Values estimated by a neural network

ML-r2SCAN meta-GGA run on Al3ScLa4O12 (R3c) finished: effective mass of conduction electrons within the a–b plane = 1.3 m₀
ML-r2SCAN+rVV10 run on SnHgLi2Se4 (I-42m) finished: effective mass of conduction electrons within the a–b plane = 0.18 m₀
ML-r2SCAN meta-GGA run on PtMgTeO6 (P-31c) finished: effective mass of conduction electrons within the a–b plane = 1.4 m₀
ML-r2SCAN+U run on Tl4Co3O6F6 (R3) finished: effective mass of conduction electrons within the a–b plane = 0.3 m₀
ML-r2SCAN meta-GGA run on UCuBa2O6 (I4/mmm) finished: effective mass of conduction electrons within the a–b plane = 15 m₀
ML-r2SCAN meta-GGA run on W4LaNa5O16 (I41/a) finished: effective mass of conduction electrons within the a–b plane = 6 m₀
ML-r2SCAN meta-GGA run on Sr6HoSbB6O18 (R-3) finished: effective mass of conduction electrons within the a–b plane = 5 m₀
ML-r2SCAN meta-GGA run on TaCu2Cd2Ra2O8Br (P4/mmm) finished: effective mass of conduction electrons within the a–b plane = 0.6 m₀
ML-r2SCAN+U run on ScSn2SbO6 (R3) finished: effective mass of conduction electrons within the a–b plane = 1.1 m₀
ML-r2SCAN+U run on Ca3MnTi2O9 (P63mc) finished: effective mass of conduction electrons within the a–b plane = 2.3 m₀
ML-r2SCAN+rVV10 run on NbOF3 (P42/mnm) finished: effective mass of conduction electrons within the a–b plane = 3 m₀
ML-r2SCAN+U run on VMoPb2O6 (I4mm) finished: effective mass of conduction electrons within the a–b plane = 3 m₀
ML-r2SCAN meta-GGA run on zinc chloroborate (R3c) finished: effective mass of conduction electrons within the a–b plane = 0.6 m₀
ML-r2SCAN meta-GGA run on HgBaH3Br (P3m1) finished: effective mass of conduction electrons within the a–b plane = 0.5 m₀
ML-r2SCAN meta-GGA run on ZnGeSO6 (P-31c) finished: effective mass of conduction electrons within the a–b plane = 0.4 m₀
ML-r2SCAN+rVV10 run on HfPbI6 (P-31c) finished: effective mass of conduction electrons within the a–b plane = 2.7 m₀
ML-r2SCAN meta-GGA run on AgLi2AsS4 (I-42m) finished: effective mass of conduction electrons within the a–b plane = 0.7 m₀
ML-r2SCAN+rVV10 run on MnZn4S5 (R3m) finished: effective mass of conduction electrons within the a–b plane = 0.7 m₀
ML-r2SCAN meta-GGA run on MoTl14O24 (I4/m) finished: effective mass of conduction electrons within the a–b plane = 0.20 m₀
ML-r2SCAN+rVV10 run on HgBeMg2Se4 (P-4m2) finished: effective mass of conduction electrons within the a–b plane = 0.18 m₀
ML-r2SCAN meta-GGA run on OsMg2LiH7 (P63/mmc) finished: effective mass of conduction electrons within the a–b plane = 0.8 m₀
ML-r2SCAN+rVV10 run on NaCsTe (P4/nmm) finished: effective mass of conduction electrons within the a–b plane = 0.26 m₀
ML-r2SCAN meta-GGA run on Pd2AgLiCl6 (R3) finished: effective mass of conduction electrons within the a–b plane = 2.8 m₀
ML-r2SCAN+rVV10 run on LuP6Cl18 (R-3) finished: effective mass of conduction electrons within the a–b plane = 16 m₀